A fitted model's guesses for materials that may not exist (not simulated directly)

1. Cd2Ru3O8 in C2/m: ML-HSE06 electronic permittivity 6.37
2. ThTa2O7 in Imma: ML-r2SCAN electronic permittivity 5.09